formula & symmetry & system & functional & remark & result \\
\hline
K2Na2Ag2Te2IBr & P-1 & - & ML-r²SCAN & - & ε∞ (r2SCAN) 4.5 \\
orthorhombic Hf₄Zr₂₁Al₇Zn₁₄Ni₈Ir₁₇ & No. 38 & - & ML-r²SCAN & - & modulus of elasticity in shear 70 GPa \\
monoclinic barium palladium selenide Ba₆PdSe₅ & No. 12 & aluminum at the barium position & ML-HSE & further charges may be stable & (+1/0) level relative to the valence band maximum 1.9 eV \\
film of P1̄ HfZrO₄(001) [baddeleyite (001)] on Fm3̄m TaN(100), coincidence cell 2 & - & - & ML-r2SCAN+rVV10 & this method failed a lab check & W_sep 2.5 J/m2 \\
La2NpO6 & C2/m & (001) surface & ML-r²SCAN & - & ionization potential 5.3 eV \\
ZrMo₂ on CdTe(110) & - & - & ML-r²SCAN & - & energy per unit interface area 0.7 J/m2 \\
rhombohedral Ca₃Mg₂As₂S₂ & No. 166 & - & ML-G0W0 with spin-orbit coupling & - & estimated bandgap energy 2.6 eV \\
Co₃Bi gate electrode on Al₂O₃ & - & - & ML-r²SCAN & a learned potential made the glass & work of separation W_sep without relaxation 0.2 J/m2 \\
tetragonal Mn₅MoGa₂ intermetallic & No. 115 & - & ML-r²SCAN & - & E_f -0.1 eV/atom \\
tetragonal Ba₃Gd₃Ag₄Ir₁₅Au₁₂ & No. 83 & - & ML-r²SCAN & - & electrical resistivity at 300 K 44 μΩ·cm \\
film of F4̄3m CuBr(100) on Fd3̄m Si(110) & - & - & ML-r2SCAN+rVV10 & this method failed a lab check & W_sep 1.3 J/m2 \\
cubic BaH₁₆C₁₆O₇ & No. 225 & - & ML-HSE & - & E_f -0.5 eV/atom \\
film of P4̄2₁c Pd₄Se(001) on Fm3̄m Fe₃Si(100) & - & - & ML-r2SCAN+rVV10 & this method failed a lab check & W_sep 4.5 J/m2 \\
ZnIn2SnF6 & R-3 & Zn on Sn's site, in the growth that favours it most & ML-r2SCAN with HSE06 band edges & further charges may be stable & formation energy for EF in the middle of the band gap 0.8 eV \\
Mg2Mo3O8 & P63mc & Ni on Mg's site & ML-HSE & further charges may be stable & (+1/0) level relative to the valence band maximum 0.6 eV \\
SiSe2 & P21/c & Pt on Se's site, in the growth that favours it most & ML-r2SCAN+rVV10 with HSE06 band edges & further charges may be stable & formation energy for EF in the middle of the band gap 1.8 eV \\
orthorhombic samarium copper molybdenum oxide Sm₆Cu₃Mo₁₀O₄₂ & No. 32 & Sm–Mo exchange defect, charge: 0 & ML-r²SCAN & - & energy cost of swapping two nearby atoms 4.4 eV \\
hexagonal barium niobium oxide BaNb₄O₁₁ & No. 182 & vacant oxygen site, under the most favorable growth conditions for the defect & ML-r2SCAN with HSE06 band edges & further charges may be stable & formation energy for EF in the middle of the band gap -1.4 eV \\
monoclinic PdGeO₄ & No. 12 & absolute temperature 300 K & ML-r²SCAN & - & phonon thermal conductivity of the isotopically pure crystal 63 W/m·K \\
P2₁/m MoTe₂(001) contact to R3̄m Sb₂Te₃(0001) & - & - & ML-r2SCAN+rVV10 with HSE06 band edges & this method failed a lab check & electron barrier height 0.1 eV \\
monoclinic GeBO₃ & No. 8 & - & ML-r²SCAN & - & E_f -2.0 eV/atom \\
rhombohedral Ba₃W₂O₆N₂ & No. 166 & - & ML-r²SCAN & - & effective mass of electrons 1.4 m0 \\
tetragonal ScIrAl₄ intermetallic & No. 123 & - & ML-r²SCAN & - & electrical resistivity at 300 K 19 μΩ·cm \\
Pm3̄m SrTiO₃(110)/C2/m BaBiO₃(201̄) & - & - & ML-r2SCAN+rVV10 with HSE06 band edges & - & VBM of SrTiO₃ relative to BaBiO₃ -2.0 eV \\